Nb(100)/SrSi6N8(010)
functional: ML-r²SCAN+rVV10 with HSE06 band edges
remark: this method failed a lab check
E_c − E_F at the interface: 1.98 eV

Ru7B3(10-10)/RbAu(110)
functional: ML-r²SCAN+rVV10 with HSE06 band edges
remark: this method failed a lab check
E_c − E_F at the interface: -0.12 eV

Pm-3m SrHg(100) on P-3m1 HfS2(0001)
functional: ML-r²SCAN+rVV10 with HSE06 band edges
remark: this method failed a lab check
E_c − E_F at the interface: 0.18 eV

Y4C5(010)/BiFeO3(11-20)
functional: ML-r²SCAN+rVV10 with HSE06 band edges
remark: this method failed a lab check
E_c − E_F at the interface: 0.96 eV

Fm-3m TaC(100) on P-3m1 La2O3(01-11)
functional: ML-r²SCAN+rVV10 with HSE06 band edges
remark: this method failed a lab check
E_c − E_F at the interface: 1.75 eV

Hf3AlN(001)/SnO(001)
functional: ML-r²SCAN+rVV10 with HSE06 band edges
remark: this method failed a lab check
E_c − E_F at the interface: -0.16 eV

HoMg(110)/rhombohedral Al2O3(0001)
functional: ML-r²SCAN+rVV10 with HSE06 band edges
remark: this method failed a lab check; 4f levels left out
E_c − E_F at the interface: 3.12 eV

bcc W(100)/In2O3(110)
functional: ML-r²SCAN+rVV10 with HSE06 band edges
remark: this method failed a lab check
E_c − E_F at the interface: -0.46 eV

YGe(010)/GeSb2Te4(0001)
functional: ML-r²SCAN+rVV10 with HSE06 band edges
remark: this method failed a lab check
E_c − E_F at the interface: -0.16 eV

R-3m Bi(01-12) on F-43m BeS(110)
functional: ML-r²SCAN+rVV10 with HSE06 band edges
remark: this method failed a lab check
E_c − E_F at the interface: 1.30 eV

CoSi2(111)/Sr2TiO4(001)
functional: ML-r²SCAN+rVV10 with HSE06 band edges
remark: this method failed a lab check
E_c − E_F at the interface: 0.10 eV

Ti2AlC(0001)/BeO(10-10), coincidence cell 3
functional: ML-r²SCAN+rVV10 with HSE06 band edges
remark: this method failed a lab check
E_c − E_F at the interface: 4.51 eV